Estimates for ideal, clean interfaces

## Ir(111) on a TmIn3(100) substrate
ML-r2SCAN+rVV10 results
work of separation W_sep: 3.78 J m⁻²

## Ta(111) on a Cr3C2(001) substrate
ML-r2SCAN+rVV10 results
work of separation W_sep: 4.74 J m⁻²

## Sc5Si3(10-10) on a SrPd2(110) substrate
ML-r2SCAN+rVV10 results
work of separation W_sep: 3.32 J m⁻²

## Cu(111) on a Lu(10-10) substrate
ML-r2SCAN+rVV10 results
work of separation W_sep: 3.33 J m⁻²